Rough figures, taken from calculations and perturbed at random.

Approximate HSE06 + spin-orbit coupling | substitutional Ga on Si site 1 (2 Ge and 2 Si neighbors) in layer 3 of the a-Ti<sub>0.50</sub>(Si,Ge)0.50/Si<sub>0.5</sub>Ge<sub>0.5</sub> interface (sample 3) | Φ<sub>Bn</sub> shift | about 0.25 eV
Based on approximate HSE06 + spin-orbit coupling, the Φ<sub>Bn</sub> shift for Sb for Ge in plane 5 (site 3, with 3 Ge and 1 Si as neighbours) at a contact of amorphous Ti0.50(Si,Ge)0.50 on Si0.5Ge0.5, sample 9 is estimated at about -1.01 eV.
At the approximate r2SCAN (VASP, relaxed, k points: 4, spin orbit: False) level, the Φ<sub>Bn</sub> shift for substitutional In on Si site 2 (2 Ge and 2 Si neighbors) in layer 2 of the a-Ni<sub>0.50</sub>(Si,Ge)0.50/Si<sub>0.5</sub>Ge<sub>0.5</sub> interface (sample 1) is about 0.3 eV.
For the Φ<sub>Bn</sub> shift for sample 1 of the interface between amorphous Ti<sub>0.62</sub>(Si,Ge)0.38 and the underlying Si<sub>0.5</sub>Ge<sub>0.5</sub> with As-for-Ge substitution in the film (site 7, adjacent to 8 Ti and 1 Si), the approximate HSE06 (VASP, unrelaxed, k points: 2, spin: True) value is about -0.1 eV.
The approximate r2SCAN (VASP, relaxed) data give the Φ<sub>Bn</sub> shift for wide sample 6 of the Si<sub>0.5</sub>Ge<sub>0.5</sub>/amorphous Ti<sub>0.50</sub>(Si,Ge)0.50 junction with Ge replaced by As at site 6 of atomic plane 1 (neighbour shell of 1 Ti, 1 Ge and 2 Si) as about -0.14 eV.
